Estimated by a model fitted to DFT

AlN [P63mc], Na(Al) diffusing via V(Al) in the -5 charge state, wurtzite
functional: estimated r2SCAN
rate-limiting migration barrier: 2.53 eV

baddeleyite-type HfO2, Na on Hf's site next to S on O's site
functional: surrogate HSE06
remark: shallow levels aren't counted
+1/-1 level relative to the VBM: 2.42 eV

diamond-cubic Ge [Fd-3m], Pd on Ge's site next to Te on Ge's site
functional: ML-HSE06
binding energy (positive if they attract) (between neutral defects): 1.96 eV

Cu2O, +1 state of Ag atom at an interstitial site, cuprite
functional: ML-r2SCAN
activation energy for migration: 0.27 eV